Machine-learning estimates, not calculations

Q: What does ML-predicted HSE06 give for the interstitial Ru atom in charge state +1 in HfO2 (polar orthorhombic)?
A: The migration barrier is 2.64 eV.